Machine-learning estimates, not calculations

Task: estimate the estimated r2SCAN+rVV10 result for CoF2(101) covered by Hf(0001) (remark: this method failed a lab check: work of separation).
Answer: ideal work of separation (W_sep) 3.09 J m-2

Q: What does estimated r2SCAN+rVV10 give for KGa3(112) covered by KH(100)?
A: The ideal work of separation (W_sep) is 0.53 J m-2.

Task: estimate the estimated r2SCAN+rVV10 result for KHoS2(10-14) covered by PbS(110).
Answer: ideal work of separation (W_sep) 0.55 J m-2

Task: estimate the estimated r2SCAN+rVV10 result for Ibam V6Si5(011) on Pnma Pt2Ge3(100).
Answer: ideal work of separation (W_sep) 3.05 J m-2

Task: estimate the estimated r2SCAN+rVV10 result for Cmcm SrSn(010) on Cmc21 WP2(010).
Answer: ideal work of separation (W_sep) 1.29 J m-2

Q: What does estimated r2SCAN+rVV10 give for P6/mmm YB2(10-10) on Fd-3m LaPt2(110)?
A: The ideal work of separation (W_sep) is 3.6 J m-2.

Task: estimate the estimated r2SCAN+rVV10 result for Ba2OTe(001) covered by Cu3NbSe4(100).
Answer: ideal work of separation (W_sep) 0.73 J m-2

Task: estimate the estimated r2SCAN+rVV10 result for Na2Te(110) covered by ScAlO3(001).
Answer: ideal work of separation (W_sep) 0.91 J m-2